Surrogate-model predictions

| Crystal | Method | Remark | Work of separation [J/m²] |
|---|---|---|---|
| Cmmm Ta5B6(010) grown on Fm-3m LaSb(100) | ML-predicted r²SCAN+rVV10 | - | 2.45 |
| Pm-3m TaIr3(100) grown on C2/m CoGe(001) | ML-predicted r²SCAN+rVV10 | - | 4.85 |
| P213 PdGa(100) on I4/mmm MoSi2(001) | ML-predicted r²SCAN+rVV10 | - | 2.72 |
| I41md TaAs(103) grown on P63/mmc YSF(0001) | ML-predicted r²SCAN+rVV10 | this method failed a lab check: work of separation | 0.6 |
| Cmcm NbB(010) grown on Fm-3m Al(100) | ML-predicted r²SCAN+rVV10 | - | 3.7 |
| I4/mmm WSi2(110) on Cmmm Ta5B6(010) | ML-predicted r²SCAN+rVV10 | - | 5 |
| Pnma PtGe(001) grown on Pnnm Pd2B(101) | ML-predicted r²SCAN+rVV10 | - | 2.27 |
| Im-3m Ir3Ge7(100) grown on Fm-3m TaN(100) | ML-predicted r²SCAN+rVV10 | - | 2.18 |
| Cmmm BiTi8O7(010) on Fm-3m Xe(111) | ML-predicted r²SCAN+rVV10 | this method failed a lab check: work of separation | 0.27 |
| P4/mmm TaRu(101) grown on P21/m MoTe2(001) | ML-predicted r²SCAN+rVV10 | - | 1.62 |
| Pm-3m VTc(110) grown on P21/c MoO2(100) | ML-predicted r²SCAN+rVV10 | - | 2.76 |
| C2/m TaSb2(10-1) grown on Cmcm NbB(001) | ML-predicted r²SCAN+rVV10 | - | 1.9 |